Properties predicted by machine learning for known or invented materials (not simulated directly).

crystal; symmetry; method; plasma energy [eV]
Y2Pd4GaAl3; P-4m2; ML-DFT (r2SCAN); 4.9
Sr4Au2Zn; R-3m; ML-DFT (r2SCAN); 3.1
RbMnPaS3; Cmcm, no. 63; ML-DFT (r2SCAN); 1.1
CaRhIn2Ni2; Pmma, no. 51; ML-DFT (r2SCAN); 3.5
La5Y3; Cmmm; ML-DFT (r2SCAN); 3.0
V2Al5; P4/mbm, no. 127; ML-DFT (r2SCAN); 1.9
Ni19Si12; C2, no. 5; ML-DFT (r2SCAN); 2.3
CaNi2Sb2; I4/mmm; ML-DFT (r2SCAN); 4.6
TaAs2Se2S4; P-1, no. 2; ML-r²SCAN+rVV10; 1.7
YZrAs2; P6_3/mmc, no. 194; ML-DFT (r2SCAN); 3.4
Sc4Ca3Ni; P4/mmm; ML-DFT (r2SCAN); 2.4
Ta7InHg3PbC3; P-3m1, no. 164; ML-DFT (r2SCAN); 4.1